Values estimated by a neural network for possibly hypothetical materials.

With an ML model of a learned potential, we obtain for amorphous Al58Si36Ti6 oxynitride with 16% N a volumetric mass density of 2.78 g/cm3. With an ML model of a learned potential, we obtain for amorphous La49Al32Si10Ta9 oxide a volumetric mass density of 5.27 g/cm3. Calculations on amorphous MgSiSrOx (Mg:Si:Sr = 47:43:10) with an ML model of a learned potential yield a volumetric mass density of 2.91 g/cm3. Calculations on amorphous silicon yttrium lanthanum oxide (Y/(Si+Y+La) = 0.12, La/(Si+Y+La) = 0.03) with an ML model of a learned potential yield a volumetric mass density of 2.62 g/cm3. Calculations on amorphous germanium aluminum oxide (Al/(Ge+Al) = 0.23) with an ML model of a learned potential yield a volumetric mass density of 3.15 g/cm3. With an ML model of a learned potential, we obtain for amorphous Ti76S24 oxynitride with 22% N a volumetric mass density of 4.09 g/cm3. Calculations on amorphous Ge–Si–Se (8 at.% Ge, 8 at.% Si and 84 at.% Se) with an ML model of a learned potential yield a volumetric mass density of 3.79 g/cm3. With an ML model of a learned potential, we obtain for amorphous Al–Si–S (14 at.% Al, 26 at.% Si and 60 at.% S) a volumetric mass density of 1.91 g/cm3. With an ML model of a learned potential, we obtain for amorphous Si–As–Te (17 at.% Si, 13 at.% As and 70 at.% Te) a volumetric mass density of 4.90 g/cm3. Calculations on amorphous Si-Y-Sc-O-N (cation ratio Si:Y:Sc = 50:40:10, N/(N+O) = 0.15) with an ML model of a learned potential yield a volumetric mass density of 3.82 g/cm3. Calculations on amorphous Ga–Ge–S (12 at.% Ga, 21 at.% Ge and 67 at.% S) with an ML model of a learned potential yield a volumetric mass density of 2.67 g/cm3. With an ML model of a learned potential, we obtain for amorphous Y–As–Se (19 at.% Y, 10 at.% As and 71 at.% Se) a volumetric mass density of 4.56 g/cm3. Calculations on amorphous Ga–Si–Te–Se (11 at.% Ga, 57 at.% Si, 13 at.% Te and 19 at.% Se) with an ML model of a learned potential yield a volumetric mass density of 3.92 g/cm3. Calculations on amorphous SiScTaOx (Si:Sc:Ta = 49:33:18) with an ML model of a learned potential yield a volumetric mass density of 3.71 g/cm3. With an ML model of a learned potential, we obtain for amorphous Ga–Si–Te–Se (12 at.% Ga, 9 at.% Si, 29 at.% Te and 50 at.% Se) a volumetric mass density of 4.52 g/cm3. With an ML model of a learned potential, we obtain for amorphous Ge–Se (22 at.% Ge and 78 at.% Se) a volumetric mass density of 3.93 g/cm3. Calculations on amorphous Y53Si41Ta6 oxynitride with 12% N with an ML model of a learned potential yield a volumetric mass density of 4.45 g/cm3. Calculations on amorphous LaSiOx (La:Si = 68:32) with an ML model of a learned potential yield a volumetric mass density of 5.27 g/cm3. Calculations on amorphous Si-Al-Ta-O-N (cation ratio Si:Al:Ta = 62:24:14, N/(N+O) = 0.38) with an ML model of a learned potential yield a volumetric mass density of 3.64 g/cm3. With an ML model of a learned potential, we obtain for amorphous Si-Y-Al-O-N (cation ratio Si:Y:Al = 74:18:8, N/(N+O) = 0.18) a volumetric mass density of 2.98 g/cm3. Calculations on amorphous Ge–Si–Sb–Se (5 at.% Ge, 26 at.% Si, 8 at.% Sb and 61 at.% Se) with an ML model of a learned potential yield a volumetric mass density of 3.52 g/cm3. With an ML model of a learned potential, we obtain for amorphous GaLaTaSiOx (Ga:La:Ta:Si = 42:41:11:6) a volumetric mass density of 5.58 g/cm3. With an ML model of a learned potential, we obtain for amorphous Ge–As–S (23 at.% Ge, 23 at.% As and 54 at.% S) a volumetric mass density of 3.06 g/cm3. With an ML model of a learned potential, we obtain for amorphous Ga–As–S (21 at.% Ga, 16 at.% As and 63 at.% S) a volumetric mass density of 3.05 g/cm3.